MnCr3(AsO4)6 (#146) by ML-HSE => predicted VBM–CBM gap 1.6 eV
NiPdCuSi (#216) by ML-HSE => predicted VBM–CBM gap 0.0 eV
Na3PaPu2N6 (C2/m) by ML-HSE => predicted VBM–CBM gap 1.5 eV
Na2MnGeSe4 (I-4) by ML-HSE => predicted VBM–CBM gap 2.6 eV
SrLi3ErCuSe7 (#2) by ML-HSE (remark: 4f levels left out) => predicted VBM–CBM gap 0.2 eV
Na3(CN2)(N3) (#221) by ML-HSE => predicted VBM–CBM gap 4.3 eV
Ag5ScF8 (I-4) by ML-HSE => predicted VBM–CBM gap 2.6 eV
Fe3Se4S2 (#6) by ML-HSE => predicted VBM–CBM gap 1.7 eV
Zn7Pb2Bi2 (Fd-3m) by ML-HSE => predicted VBM–CBM gap 0.0 eV
ScTh3P2O3N (#156) by ML-evGW0 => predicted VBM–CBM gap 1.7 eV
PuCoSnIr2O9 (#11) by ML-HSE => predicted VBM–CBM gap 0.3 eV
Mg2BaO3 (#139) by an ML model of an optimally tuned hybrid with spin-orbit coupling => predicted VBM–CBM gap 5.1 eV